Machine-learning estimates, not calculations

[estimated r2SCAN] ZrO2 [P42/nmc], Ti migration by the interstitial mechanism, tetragonal, charge +4: migration barrier = 2.43 eV